# A fitted model's guesses for real and hypothetical materials (not simulated directly)

[ML-r2SCAN+rVV10] amorphous P–Se (43 at.% P and 57 at.% Se) (remark: a learned potential made the glass): dens. = 3.65 g/cm^3
[ML-r²SCAN] amorphous Fe76W9Hf9P6 (remark: a learned potential made the glass): dens. = 9.79 g/cm^3